Machine-learning estimates, not calculations

2H-WS2 in #194, Ga–Al defect pair (Ga_{W}–Al_{W}) by surrogate HSE → complex binding energy (Al_{W}[-2] + Ga_{W}[-1] ⇌ (Al_{W}-Ga_{W})[-3], isolated defects minus complex) -0.54 eV
ordered Hf0.5Zr0.5O2 in #7, Cu–Na defect pair (Cu_{i}–Na_{Hf}), alloy with ordered site occupancy by surrogate HSE → complex binding energy (Na_{Hf}[0] + Cu_{i}[+2] ⇌ (Na_{Hf}-Cu_{i})[+2], isolated defects minus complex) 0.83 eV
m-HfO2, Cu–Fe defect pair (Cu_{i}–Fe_{Hf}) by surrogate HSE → complex binding energy (Fe_{Hf}[0] + Cu_{i}[+2] ⇌ (Fe_{Hf}-Cu_{i})[+2], isolated defects minus complex) 0.91 eV
GaN, Te–Ba defect pair (Te_{N}–Ba_{Ga}) by ML-estimated HSE → complex binding energy (neutral defects, isolated defects minus complex) 3.06 eV
alpha-quartz SiO2 in #154, C–As defect pair (C_{O}–As_{O}) by surrogate HSE → complex binding energy (As_{O}[+1] + C_{O}[+2] ⇌ (As_{O}-C_{O})[+3], isolated defects minus complex) 1.69 eV
β-Ga2O3 in #12, Ga–Y defect pair (Ga_{i}–Y_{Ga}) by ML-estimated HSE → complex binding energy (Y_{Ga}[0] + Ga_{i}[+3] ⇌ (Y_{Ga}-Ga_{i})[+3], isolated defects minus complex) 0.31 eV
MgO, In–C defect pair (In_{Mg}–C_{O}) by ML-predicted HSE → complex binding energy (C_{O}[+2] + In_{Mg}[+1] ⇌ (C_{O}-In_{Mg})[+3], isolated defects minus complex) -0.58 eV
sinoite (Si2N2O), Na–F defect pair (Na_{i}–F_{O}) by ML-predicted HSE → complex binding energy (F_{O}[+1] + Na_{i}[+1] ⇌ (F_{O}-Na_{i})[+2], isolated defects minus complex) -0.76 eV
2H-MoS2 in #194, Mg–Fe defect pair (Mg_{Mo}–Fe_{Mo}) by estimated HSE → complex binding energy (Fe_{Mo}[0] + Mg_{Mo}[-1] ⇌ (Fe_{Mo}-Mg_{Mo})[-1], isolated defects minus complex) 0.15 eV
quartz-type GeO2, Ti–Be defect pair (Ti_{Ge}–Be_{Ge}) by surrogate HSE → complex binding energy (Be_{Ge}[+1] + Ti_{Ge}[0] ⇌ (Be_{Ge}-Ti_{Ge})[+1], isolated defects minus complex) 0.78 eV
Ge, N–Al defect pair (N_{i}–Al_{Ge}) by estimated HSE → complex binding energy (EF = Ev + Eg/2, isolated defects minus complex) 0.95 eV
4H-SiC, N–Mg defect pair (N_{Si}–Mg_{Si}) by estimated HSE → complex binding energy (n-type limit, EF = Ec, isolated defects minus complex) 0.09 eV
ZnTe in F-43m, C on Zn's site next to W on Zn's site by estimated HSE → complex binding energy (neutral defects, isolated defects minus complex) 0.46 eV
alpha-SnO in #129, Cu–Cl defect pair (Cu_{i}–Cl_{O}) by ML-predicted HSE → complex binding energy (neutral defects, isolated defects minus complex) -0.16 eV
monoclinic ZrO2 in #14, Be–Ba defect pair (Be_{i}–Ba_{Zr}) by ML-predicted HSE → complex binding energy (neutral defects, isolated defects minus complex) 6.58 eV
AlN, N–Zn defect pair (N_{i}–Zn_{Al}) by ML-estimated HSE → complex binding energy (Zn_{Al}[-1] + N_{i}[-1] ⇌ (Zn_{Al}-N_{i})[-2], isolated defects minus complex) -0.47 eV
zinc-blende SiGe in F-43m, Au on Ge's site next to C on Si's site, an ordered alloy by ML-predicted HSE → complex binding energy (n-type limit, EF = Ec, isolated defects minus complex) 0.31 eV
Si, F–Ag defect pair (F_{i}–Ag_{Si}) by ML-estimated HSE → complex binding energy (Ag_{Si}[0] + F_{i}[-1] ⇌ (Ag_{Si}-F_{i})[-1], isolated defects minus complex) 1.09 eV
zincite (ZnO), B on Zn's site next to S on O's site by surrogate HSE → complex binding energy (EF = Ev + Eg/2, isolated defects minus complex) 0.39 eV
h-BN in P63/mmc, O on N's site next to interstitial Li by estimated HSE → complex binding energy (O_{N}[0] + Li_{i}[-1] ⇌ (O_{N}-Li_{i})[-1], isolated defects minus complex) 1.67 eV
ZnGaInO4 in #10, Te–Hf defect pair (Te_{O}–Hf_{Ga}), alloy with ordered site occupancy by estimated HSE → complex binding energy (Hf_{Ga}[+1] + Te_{O}[+2] ⇌ (Hf_{Ga}-Te_{O})[+3], isolated defects minus complex) -0.48 eV
theta-Al2O3, aluminum divacancy (V_{Al}–V_{Al}) by ML-predicted HSE → complex binding energy (V_{Al}[-2] + V_{Al}[-2] ⇌ (V_{Al}-V_{Al})[-4], isolated defects minus complex) -0.66 eV
CuAu-I ordered In0.5Ga0.5As, Na–Ca defect pair (Na_{Ga}–Ca_{In}), alloy with ordered site occupancy by ML-HSE → complex binding energy (p-type limit, EF = Ev, isolated defects minus complex) 0.29 eV
zircon-type ZrSiO4, C–K defect pair (C_{i}–K_{Si}) by ML-estimated HSE → complex binding energy (neutral defects, isolated defects minus complex) 5.99 eV
C in #227, Cl–Al defect pair (Cl_{C}–Al_{C}) by surrogate HSE → complex binding energy (neutral defects, isolated defects minus complex) 5.12 eV
tetragonal SrTiO3 in I4/mcm, P on O's site next to a vacancy of O by ML-predicted HSE → complex binding energy (EF = Ev + Eg/2, isolated defects minus complex) 0.09 eV
bixbyite In2O3 in #206, N–S defect pair (N_{i}–S_{O}) by ML-estimated HSE → complex binding energy (EF = Ev + Eg/2, isolated defects minus complex) 0.35 eV
β-Si3N4 in #176, Sn–C defect pair (Sn_{Si}–C_{Si}) by ML-estimated HSE → complex binding energy (p-type limit, EF = Ev, isolated defects minus complex) 0.6 eV
rutile TiO2 in #136, Nb–Fe defect pair (Nb_{Ti}–Fe_{Ti}) by estimated HSE → complex binding energy (Fe_{Ti}[-2] + Nb_{Ti}[+1] ⇌ (Fe_{Ti}-Nb_{Ti})[-1], isolated defects minus complex) 0.18 eV
rutile SnO2 in P42/mnm, Na on Sn's site next to interstitial Be by ML-estimated HSE → complex binding energy (n-type limit, EF = Ec, isolated defects minus complex) 3.63 eV
wurtzite BeO in P63mc, La on Be's site next to interstitial K by ML-HSE → complex binding energy (neutral defects, isolated defects minus complex) 2.79 eV